These calculated values have been blurred a little, so none is exact

{"compound": "bixbyite indium oxide", "space_group": "Ia-3", "system": "complex of Si incorporated on the In sublattice and Mo incorporated on the In sublattice (Si_In–Mo_In)", "method": "approximate HSE06", "pair binding energy (Fermi level in the middle of the gap, positive = bound) [eV]": -0.21}
{"compound": "β-gallium oxide", "system": "migration of the C_O–V_O pair, q=0", "method": "approximate r2SCAN", "migration barrier along [0 1 0] [eV]": 3.17}
{"compound": "germanium", "system": "complex of a single vacancy and a substitutional Sn dopant (V_Ge–Sn_Ge)", "method": "approximate HSE06", "pair binding energy (neutral pair from neutral constituents, positive = bound) [eV]": 0.31}
{"compound": "wurtzite GaN", "space_group": "P63mc", "system": "As on N's site next to interstitial Ga", "method": "approximate HSE06", "pair binding energy (neutral pair from neutral constituents, positive = bound) [eV]": 1.17}
{"compound": "4H-SiC", "space_group": "P63mc", "system": "vacancy of Si next to interstitial O", "method": "approximate HSE06", "remark": "v_Si–O_i can rearrange into a lower defect; v_Si can rearrange into a lower defect", "pair binding energy (Fermi level at the valence band maximum, positive = bound) [eV]": 4.24}
{"compound": "sinoite (disilicon dinitride oxide)", "system": "complex of a N vacancy and F incorporated on the O sublattice (V_N–F_O)", "method": "approximate HSE06", "remark": "F_O–v_N can rearrange into a lower defect; v_N(+3) can rearrange into a lower defect; v_N can rearrange into a lower defect", "pair binding energy (Fermi level at the valence band maximum, positive = bound) [eV]": -1.59}
{"compound": "bulk 2H-tungsten disulfide", "system": "migration of the Cl_S–V_S pair, q=+1", "method": "approximate r2SCAN", "remark": "At the highest saddle the closed shell isn't the lowest electronic state", "barrier to migration along, but not necessarily only along, [1 0 0] [eV]": 3.67}
{"compound": "GeO2", "space_group": "P42/mnm", "system": "Ru migration by the interstitial mechanism, rutile, charge +2", "method": "approximate r2SCAN", "migration barrier along [1 0 0] [eV]": 2.89}
{"compound": "aluminum arsenide", "system": "complex of C incorporated on the As sublattice and C incorporated on the As sublattice (C_As–C_As)", "method": "approximate HSE06", "pair binding energy ((C_As–C_As)^{-2} formed from C_As^{-1} + C_As^{-1}, positive = bound) [eV]": -0.68}
{"compound": "monoclinic HfO2", "space_group": "P21/c", "system": "Lu on Hf's site next to interstitial F", "method": "approximate HSE06", "remark": "Lu_Hf–F_i(0) can rearrange into a lower defect; the host may rearrange around Lu_Hf–F_i(0); the host may rearrange around Lu_Hf–F_i(-1); Lu_Hf–F_i can rearrange into a lower defect", "acceptor level (0/−1) below Ec [eV]": 4.58}
{"compound": "zinc selenide", "system": "diffusion of interstitial Co, q=+1, unpaired electrons: 2", "method": "approximate r2SCAN", "barrier to long-range migration in three dimensions [eV]": 0.28}
{"compound": "ordered Hf0.5Zr0.5O2", "space_group": "Pc", "system": "complex of W incorporated on the Hf sublattice and Sc incorporated on the Hf sublattice (W_Hf–Sc_Hf), an ordered alloy", "method": "approximate HSE06", "acceptor level (0/−1) above Ev [eV]": 3.94}
{"compound": "carbon", "space_group": "Fd-3m", "system": "complex of a single vacancy and a substitutional N dopant (V_C–N_C)", "method": "approximate HSE06", "pair binding energy ((N_C–V_C)^{0} formed from N_C^{+1} + V_C^{-1}, positive = bound) [eV]": 3.05}
{"compound": "gallium arsenide", "system": "complex of interstitial Li and Cu incorporated on the Ga sublattice (Li_i–Cu_Ga)", "method": "approximate HSE06", "pair binding energy (neutral pair from neutral constituents, positive = bound) [eV]": 1.71}
{"compound": "A-lanthanum oxide", "system": "complex of interstitial H and Sr incorporated on the La sublattice (H_i–Sr_La)", "method": "approximate HSE06", "remark": "the host may rearrange around Sr_La–H_i(+1)", "donor level (+1/0) above Ev [eV]": 0.41}
{"compound": "monoclinic zirconia", "space_group": "P2_1/c", "system": "complex of La incorporated on the Zr sublattice and Cl incorporated on the O sublattice (La_Zr–Cl_O)", "method": "approximate HSE06", "remark": "the host may rearrange around Cl_O(+3); the host may rearrange around La_Zr(+1)", "pair binding energy ((Cl_O–La_Zr)^{+4} formed from Cl_O^{+3} + La_Zr^{+1}, positive = bound) [eV]": 0.95}
{"compound": "zinc oxide", "system": "complex of an O vacancy and an O vacancy (V_O–V_O)", "method": "approximate HSE06", "pair binding energy ((V_O–V_O)^{0} formed from V_O^{0} + V_O^{0}, positive = bound) [eV]": -0.31}
{"compound": "TiO2", "space_group": "I41/amd", "system": "Al migration by the vacancy mechanism, anatase, on Ti's site, paired with a vacancy of Ti, charge -5", "method": "approximate r2SCAN", "remark": "The guest and the vacancy have formal charges of one sign, so they may repel, and be kept together only by the definition", "Em in the (1 0 -1) plane [eV]": 2.54}
{"compound": "InGaZnO4", "space_group": "P2/m", "system": "Li on Zn's site next to Si on Ga's site, an ordered alloy", "method": "approximate HSE06", "donor level (+1/0) above Ev [eV]": 1.38}
{"compound": "cubic scandium oxide", "space_group": "Ia-3", "system": "complex of N incorporated on the O sublattice and Mg incorporated on the Sc sublattice (N_O–Mg_Sc)", "method": "approximate HSE06", "acceptor level (0/−1) above Ev [eV]": 2.43}
{"compound": "MgO", "space_group": "Fm-3m", "system": "Zr migration by the interstitial mechanism, rock-salt, charge +2, unpaired electrons: 2", "method": "approximate r2SCAN", "remark": "In r2SCAN a form with the displaced host atom further from the guest, or the host further rearranged, lies up to 0.6 eV below the lowest compact form; If the spin changes on the way, to 0 unpaired electrons, the barrier in r2SCAN could be as low as 0.55 eV; If the spin changes on the way, to 0 unpaired electrons, the barrier in HSE06 could be as low as 0.45 eV", "barrier to long-range migration in three dimensions [eV]": 1.52}
{"compound": "silicon", "system": "diffusion of interstitial B, q=-1", "method": "approximate r2SCAN", "barrier to long-range migration in three dimensions [eV]": 0.79}
{"compound": "wurtzite AlN", "space_group": "P63mc", "system": "Hf on Al's site next to O on N's site", "method": "approximate HSE06", "pair binding energy ((Hf_Al–O_N)^{+1} formed from Hf_Al^{0} + O_N^{+1}, positive = bound) [eV]": 0.37}
{"compound": "quartz (silica)", "space_group": "P3_221", "system": "complex of C incorporated on the O sublattice and As incorporated on the Si sublattice (C_O–As_Si)", "method": "approximate HSE06", "remark": "As_Si–C_O can rearrange into a lower defect", "pair binding energy (neutral pair from neutral constituents, positive = bound) [eV]": 3.6}